Within ML-r2SCAN meta-GGA, Ca₄ScSn₁₃Ir₂Pd (Pnma) is found to have a Young's modulus E of 79 GPa.

Within ML-r2SCAN meta-GGA, V₂Co₂PdRuPt₂ (I4̄m2) is found to have a magnetic moment of 0.203 μ_B/atom.

AgAu₅Bi₂ (Pbam) was studied in ML-r2SCAN meta-GGA, where its interband ε_2 at 1.5 eV equals 29.9.

ordered GaP₀.₂₅As₀.₇₅ (P4̄3m) was studied in ML-r2SCAN+rVV10 and r2SCAN, where its maximum e_33 over all directions equals 0.28 C m⁻².